Estimated by a model fitted to DFT

1. P63mc CdSe(11-20) on R-3m KPrO2(10-14): ML-r2SCAN+rVV10 interface separation energy 0.56 J m-2
2. I4/m Ti5Te4(110) on P42/mnm V8N(110): ML-r2SCAN+rVV10 interface separation energy 2.38 J m-2
3. I4/mcm CoSn2(110) on Pm-3m TmIn3(110): ML-r2SCAN+rVV10 interface separation energy 1.97 J m-2
4. Ti2N(111)/Ti2O3(11-20) interface: ML-r2SCAN+rVV10 interface separation energy 2.74 J m-2
5. Co2Si(100)/Nb3B4(001) interface: ML-r2SCAN+rVV10 interface separation energy 5.86 J m-2
6. LaNi2(111)/Bi2TeO6(110) interface: ML-r2SCAN+rVV10 (remark: this method failed a lab check: work of separation) interface separation energy 4.46 J m-2
7. ZnGeAs2(101)/UO3(110) interface: ML-r2SCAN+rVV10 interface separation energy 0.79 J m-2
8. MoP(10-10)/Hf2Ge(101) interface: ML-r2SCAN+rVV10 interface separation energy 3.14 J m-2
9. Mo(111)/KMgH3(110) interface: ML-r2SCAN+rVV10 (remark: this method failed a lab check: work of separation) interface separation energy 1.81 J m-2
10. Pm-3m NbIr3(100) on I-4 Zr3Te(100): ML-r2SCAN+rVV10 interface separation energy 4.65 J m-2
11. Ba2ZrO4(001)/MgTa2O6(100) interface: ML-r2SCAN+rVV10 interface separation energy 0.48 J m-2
12. I4/mcm Hf2Ge(211) on P63/mmc Ti2GaC(0001): ML-r2SCAN+rVV10 interface separation energy 3.97 J m-2
13. V5Si3(110)/MgV2O6(10-1) interface: ML-r2SCAN+rVV10 (remark: this method failed a lab check: work of separation) interface separation energy 2.79 J m-2
14. YRh2(111)/ScGe2(010) interface: ML-r2SCAN+rVV10 interface separation energy 3.58 J m-2
15. ZrIr3(100)/CaZn2As2(10-11) interface: ML-r2SCAN+rVV10 (remark: this method failed a lab check: work of separation) interface separation energy 3.04 J m-2
16. Ir(111) on Mo-ended Mo3Si(001) (A15 structure): ML-r2SCAN+rVV10 (remark: this method has passed no lab check, and failed one on pairs that react) work of interfacial separation per unit area 4.31 J m-2